monoclinic ZnAg₂SiS₄ (Pc), temperature: 300 | ML-r²SCAN | mean lattice thermal conductivity with one isotope of each element at 300 K by the Boltzmann equation in r2SCAN 0.65 W/(m K)
triclinic In₃Al₃La₂S₁₂ (P-1) | ML-r²SCAN | mean lattice thermal conductivity with one isotope of each element at 300 K by the Boltzmann equation in r2SCAN 1.17 W/(m K)
tetragonal MgBaI₄ (I4₁/a), temperature: 300 K | ML-r²SCAN+rVV10 | isotopically pure lattice thermal conductivity 0.48 W/(m K)
GaP3O9 (Cc) | ML-r²SCAN | mean lattice thermal conductivity with one isotope of each element at 300 K by the Boltzmann equation in r2SCAN 2.57 W/(m K)
rhombohedral ReCr₂NiO₆ (R-3), temperature: 300 K | ML-r²SCAN+U | isotopically pure lattice thermal conductivity 18.1 W/(m K)
orthorhombic V₄SnRa₆O₁₈ (Amm2) | ML-r²SCAN | mean lattice thermal conductivity with one isotope of each element at 300 K by the Boltzmann equation in r2SCAN 0.86 W/(m K)
orthorhombic In₂Ca₃P₄ (Pnnm), temperature: 300 K | ML-r²SCAN+rVV10 | isotopically pure lattice thermal conductivity 2.66 W/(m K)
orthorhombic Ni₄Fr₄I₉Br₃ (Cmmm), temperature: 300 K | ML-r²SCAN+U+rVV10 | isotopically pure lattice thermal conductivity 0.36 W/(m K)